We used a machine-learned model to estimate what the named method would give for every value below; these are not calculations or measurements. Some random noise has been added.

The value we adopt for the ML-estimated r2SCAN segregation energy per dopant atom of Mg at a site normally held by Si located at the Si(001)/YRh boundary (remark: an idealized interface) is -3.0 eV.
Turning to an interface holding 3.0e14 O atoms per square centimetre between Ir(111) and rutile-type TiO2(101) (remark: not checked against measurements), the ML-estimated r2SCAN relaxed film-substrate work of separation amounts to 0.7 J/m².
With the ML-estimated r2SCAN+rVV10 functional, the impurity-modified work of separation for Ga(010) on 4H-type SiC(11-20) with N at a coverage of 3/4 ML trapped beneath the film (remark: this method failed its lab check) works out to 3.3 J/m2.
For a system consisting of the Al interstitial paired with the Ni interstitial at nearest-neighbour distance in rutile SnO2, the ML-estimated HSE06 pair binding energy (energy of the isolated neutral defects minus that of the neutral pair) is -0.2 eV.
The segregation energy per atom (most stable interface position minus a position inside the semiconductor) obtained with ML-estimated r2SCAN for one Mn atom in an interstitial position at an interface site in the TaSi2/SiGe(110) stack (remark: an idealized interface) is about -2.7 eV.
Within the ML-estimated r2SCAN approximation, the relaxed work of adhesion for the Pt(001)/baddeleyite-type HfO2(-111) interface after the addition of S impurities at 1.3e15 cm⁻² (remark: not checked against measurements) takes the value 0.1 J/m².
With the ML-estimated r2SCAN functional, the energy of segregation (dopant at the optimal interface site minus dopant in the semiconductor) for the HfN/Si(111) interface with the Cr_i defect (remark: an idealized interface) works out to -0.4 eV.
Q: What is the ML-estimated r2SCAN solute segregation energy (energy with the dopant at its preferred interface site less that with it in the semiconductor) for interstitial Sc at the interface that Si(110) forms with TiAl2 (remark: an idealized interface)? A: about -2.32 eV.
In this work, the pairing energy (isolated neutral defects minus neutral pair, positive if bound) for an extra Na atom between lattice sites and the Ag interstitial side by side in AlN (P63mc) at the ML-estimated HSE06 level is 2.3 eV.
At the ML-estimated r2SCAN level, the dopant segregation energy (positive if the dopant prefers the semiconductor interior to every interface site) for the Au2Ga/Si(110) heterointerface hosting an extra Ti atom between lattice sites (remark: an idealized interface) is -1.8 eV.
Within ML-estimated r2SCAN, the segregation energy (minimum dopant energy over interface sites minus its energy within the semiconductor) for the W_i defect where Ti2N meets SiGe(001) (remark: an idealized interface) comes to -3.3 eV.
For reference, the ML-estimated r2SCAN interface segregation energy for an interstitial Sc atom located at the Si(001)/TiAl boundary (remark: an idealized interface) is -3.3 eV.
ML-estimated r2SCAN+rVV10 puts the relaxed work of separation for NiAl(110) on VB(101) (CrB structure) with Ti at a coverage of 0.58 ML where the two meet (remark: this method has passed no lab check, and failed one on pairs that react) at about 3.6 J/m2.
For a system consisting of SiGe, ordered as zinc blende (the real alloy is random) containing Se occupying one Ge site and the S interstitial as nearest neighbours, the ML-estimated HSE06 defect binding energy (pair and separate parts all uncharged, positive means bound) is about 1.3 eV.
For one Sr atom in place of a host Cu atom with the Sc_i defect as its nearest neighbour in cuprite Cu2O, we find the ML-estimated HSE06 neutral-state binding energy to be 1.43 eV.
For the WGe2/Si(111) interface with one As atom in place of a host Si atom (remark: an idealized interface), the best-site segregation energy (interface minus semiconductor interior) at the ML-estimated r2SCAN level of theory is about -1.1 eV.
The ML-estimated HSE06 result for the binding energy (separated minus paired, all defects neutral) of the first-neighbour pair formed by the O_i defect and substitutional As on the C site in 3C-SiC is 1.7 eV.
Entry for the interface between In(101) and RuB2(210) (ruthenium diboride structure) containing 2.6 atoms/nm² of H (remark: not checked against measurements): ML-estimated r2SCAN separation energy per unit area (after relaxation, impurity kept on the side that minimizes the energy) = 1.39 J/m².
